Machine-learning estimates, not calculations

| Formula | Theory | Remark | Result |
|---|---|---|---|
| orthorhombic AlTaO₄(010) with an α-Tl(101̄1) overlayer | ML-predicted r²SCAN+rVV10 | this method failed a lab check: work of separation | work of interfacial separation 0.56 J m-2 |
| bct In(101) with a B2 TbZn(100) overlayer | ML-predicted r²SCAN+rVV10 | - | work of interfacial separation 2.1 J m-2 |
| Ca(001)/LaGaO₃(010) | ML-predicted r²SCAN+rVV10 | this method failed a lab check: a work of adhesion's change between two substrates | work of separation (WoS) 3.36 J m-2 |
| Fm-3m Al(100) on Pnma ZrGe(110) | ML-predicted r²SCAN+rVV10 | - | work of interfacial separation 2.11 J m-2 |
| cation-ordered rock-salt Li₃NbO₄(100) with an orthorhombic FeB(210) overlayer | ML-predicted r²SCAN+rVV10 | this method failed a lab check: work of separation | work of interfacial separation 0.92 J m-2 |
| cubic NaBr(110) with a NaCl-type NaI(100) overlayer | ML-predicted r²SCAN+rVV10 | - | work of interfacial separation 0.21 J m-2 |
| R-3c LaAlO3(01-12) on Fm-3m HoN(100) | ML-predicted r²SCAN+rVV10 | - | work of interfacial separation 1.07 J m-2 |
| P63/mmc Ru(0001) on P6/mmm SrPd5(0001) | ML-predicted r²SCAN+rVV10 | - | work of interfacial separation 4.27 J m-2 |
| cubic ZnSe(111)B with a body-centered cubic Nb(110) overlayer | ML-predicted r²SCAN+rVV10 | this method failed a lab check: work of separation | work of interfacial separation 2.36 J m-2 |
| P42/mnm MgF2(100) on Pbcn AlTaO4(010) | ML-predicted r²SCAN+rVV10 | - | work of interfacial separation 1.05 J m-2 |
| cubic YZn(111) with a hexagonal Hf₃Al₃C₅(0001) overlayer | ML-predicted r²SCAN+rVV10 | - | work of interfacial separation 2.84 J m-2 |
| orthorhombic KAs(010) with a fcc Cu(111) overlayer | ML-predicted r²SCAN+rVV10 | this method failed a lab check: work of separation | work of interfacial separation 0.73 J m-2 |
| Zr(0001)/B-terminated ReB₂(0001) | ML-predicted r²SCAN+rVV10 | this method has passed no lab check, and failed one on pairs that react | work of separation (WoS) 4.89 J m-2 |
| Pt3Sn(111) on TiSi2(010) (C49 structure) | ML-predicted r²SCAN+rVV10 | this method has passed no lab check, and failed one on pairs that react | work of separation (WoS) 3.43 J m-2 |
| cubic YNiBi(110) with a cubic CoAl(110) overlayer | ML-predicted r²SCAN+rVV10 | this method failed a lab check: work of separation | work of interfacial separation 2.35 J m-2 |
| trigonal Co₂AlSi₂(0001) with a CrB-type TaB(010) overlayer | ML-predicted r²SCAN+rVV10 | - | work of interfacial separation 4.81 J m-2 |
| hexagonal ZrB₂(101̄1) with a monoclinic Ni₃Sn₄(201̄) overlayer | ML-predicted r²SCAN+rVV10 | - | work of interfacial separation 2.75 J m-2 |
| Fm-3m ZrN(100) on P63/mmc Zr(10-10) | ML-predicted r²SCAN+rVV10 | - | work of interfacial separation 2.78 J m-2 |
| Pm-3n Nb3Te(110) on Fm-3m Cs2SnCl6(100) | ML-predicted r²SCAN+rVV10 | this method failed a lab check: work of separation | work of interfacial separation 0.59 J m-2 |
| Al(111)/TaN-terminated Ta₂N(1̄21̄1) | ML-predicted r²SCAN+rVV10 | this method has passed no lab check, and failed one on pairs that react | work of separation (WoS) 3.03 J m-2 |
| cubic Li₂Te(111) with a trigonal CaI₂(0001) overlayer | ML-predicted r²SCAN+rVV10 | - | work of interfacial separation 0.22 J m-2 |
| hexagonal CaIn₂P₂(0001) with a TaN(101̄0) (P6̄m2) overlayer | ML-predicted r²SCAN+rVV10 | this method failed a lab check: work of separation | work of interfacial separation 1.42 J m-2 |
| cubic PbSe(110) with a tetragonal CuAl₂(110) overlayer | ML-predicted r²SCAN+rVV10 | this method failed a lab check: work of separation | work of interfacial separation 0.96 J m-2 |
| CsCl-type TiRe(100) with a B1 NdTe(100) overlayer | ML-predicted r²SCAN+rVV10 | - | work of interfacial separation 2.82 J m-2 |
| hexagonal Pt₂Si₃(101̄0) with a tetragonal Y₂BiO₂(001) overlayer | ML-predicted r²SCAN+rVV10 | - | work of interfacial separation 2.45 J m-2 |
| rhombohedral MgPdF₆(011̄2) with a body-centered cubic Ta(110) overlayer | ML-predicted r²SCAN+rVV10 | this method failed a lab check: work of separation | work of interfacial separation 5.79 J m-2 |
| cubic ZnS(111)A with a hexagonal LaGa₂(0001) overlayer | ML-predicted r²SCAN+rVV10 | this method failed a lab check: work of separation | work of interfacial separation 1.71 J m-2 |
| P21/m TaS3(10-2) on I4/mmm Pt2Si(101) | ML-predicted r²SCAN+rVV10 | - | work of interfacial separation 0.76 J m-2 |
| hexagonal BaAgP(101̄2) with an orthorhombic As₂SO₆(001) overlayer | ML-predicted r²SCAN+rVV10 | - | work of interfacial separation 0.8 J m-2 |
| cubic PbSe(100) with a cubic HfN(100) overlayer | ML-predicted r²SCAN+rVV10 | this method failed a lab check: work of separation | work of interfacial separation 1.62 J m-2 |
| Im-3m Nb(110) on P-421m BaSe3(100) | ML-predicted r²SCAN+rVV10 | this method failed a lab check: work of separation | work of interfacial separation 3.48 J m-2 |
| full-Heusler Co₂FeAl(111) with a hexagonal Sc₅Ge₃(0001) overlayer | ML-predicted r²SCAN+rVV10 | - | work of interfacial separation 3.57 J m-2 |